cubic PdFeP (F-43m, #216) by ML-DFT-r2SCAN -> bulk modulus 136 GPa
tetragonal Ga2ZnSiAs4 (I-42m, #121), Sc_Si center by ML-r2SCAN with HSE06 band edges (remark: further charges may be stable) -> transition level above valence band (0/-1) 0.05 eV
Tl(0001) coating on TaB(101) by ML-r2SCAN+rVV10 (remark: this method failed a lab check) -> work of separation 1.71 J/m²
amorphous SiO2/HfO2 with an oxide layer of 75% La and 25% Nb by ML-DFT-r2SCAN (remark: a learned potential made the glass; this method failed a lab check; the HfO2 is largely crystalline) -> threshold shift -0.504 V
tetragonal VInAg2 (P4/mmm, #123) by ML-DFT-r2SCAN -> estimated band gap 0.00 eV
Ga7BSe20 (Cm), (010) surface by ML-r2SCAN+rVV10 -> ionization energy 5.44 eV
P6_3/mmc Er(0001)/Fm-3m SrF2(110) by ML-r2SCAN+rVV10 (remark: this method failed a lab check) -> work of separation 0.92 J/m²
Y2HgTe4 (Fd-3m) by ML-r2SCAN+rVV10 -> shear modulus 14.2 GPa
AuAl2/AlN(10-10) by ML-DFT-r2SCAN -> interface energy 1.95 J/m²
cubic Au3Ce3Sb4(310) surface (I-43d, #220), from the bulk band edges by ML-r2SCAN+rVV10 -> ionization energy 4.47 eV
Si0.875Sn0.125/Si0.96875Sn0.03125 on InP(001) by ML-HSE06 + SOC (remark: this method failed a lab check) -> hole barrier from the first layer into the second 0.07 eV
tetragonal Ag3PdTi4 (P4/mmm, #123), one silver and one palladium atom with their lattice sites swapped, charge: 0 by ML-DFT-r2SCAN -> energy to exchange two nearby atoms -0.08 eV
rhombohedral Pt9Nb18Li2O6 (R-3m, #166) by ML-DFT-PBEsol -> bulk modulus 217 GPa
La2CoCuGe2N2 (R3m) by ML-DFT-r2SCAN -> shear modulus 59 GPa
VS2 contact to single-layer WS2 by ML-r2SCAN+rVV10 with HSE06 band edges (remark: this method failed a lab check) -> electron barrier 1.66 eV
tetragonal Mo4Cu7CoCd6 (I4/m, #87) by ML-DFT-r2SCAN -> bulk modulus 127 GPa
monoclinic Bi2PN (P2, #3) by ML-r2SCAN+rVV10 -> plasma frequency 2.34 eV
monoclinic ZrCu2Sr2Se5 (C2/m, #12) by ML-r2SCAN+rVV10 -> shear modulus 27.9 GPa
tetragonal CaRbH2F (P4/mmm, #123) by ML-DFT-r2SCAN -> mean electron effective mass 0.56 m_e
monoclinic InMgAgSe3 (Cm, #8) by ML-DD-RSH-CAM with spin-orbit coupling -> estimated band gap 1.73 eV
triclinic InZn3CuS5 (P1, #1) by ML-DFT-r2SCAN -> bulk modulus 76 GPa
RbTl2AlF6 (R-3m), F vacancy, in the growth that favours it most by ML-r2SCAN with HSE06 band edges (remark: further charges may be stable) -> formation energy with Fermi level in mid gap 0.64 eV
orthorhombic Pb3Sn2K4CO11 (Pmn2_1, #31) by ML-DFT-r2SCAN -> mean lattice thermal conductivity with one isotope of each element at 300 K by the Boltzmann equation in r2SCAN 1.06 W/(m K)
orthorhombic CrCdON2(110) surface (Pmc2_1, #26) by ML-DFT-r2SCAN -> surface energy 0.77 J/m2
(Ba,Ga)O_x-inserted amorphous SiO2/HfO2 (inserted cations: 75% Ba, 25% Ga) by ML-DFT-r2SCAN (remark: a learned potential made the glass; this method failed a lab check; the HfO2 is largely crystalline) -> threshold shift -1.064 V
interface between Hf3W and a-ZrO2 by ML-DFT-r2SCAN (remark: a learned potential made the glass; this method failed a lab check) -> effective work function 3.69 eV
triclinic Nb3SnO6 (P-1, #2) by ML-DFT-r2SCAN -> phonon-limited resistivity at 300 K 82 μΩ cm
hexagonal Bi7Rb3O9Se3 (P6_3, #173) by ML-DFT-r2SCAN -> bulk modulus 18.3 GPa
orthorhombic InPt2RhMg3Ge2 (Amm2, #38) by ML-DFT-r2SCAN -> plasma frequency 4.65 eV
crystalline Y on amorphous Al2O3 by ML-DFT-r2SCAN (remark: a learned potential made the glass) -> unrelaxed work of separation 4.40 J/m²
a-Ga0.05Si0.04As0.38Te0.11Se0.42 by an ML model of a learned potential -> density 4.41 g/cm³
monoclinic RuAsS (P2_1/c, #14), one arsenic and one sulfur atom with their lattice sites swapped, charge: 0 by ML-DFT-r2SCAN -> energy to exchange two nearby atoms 0.39 eV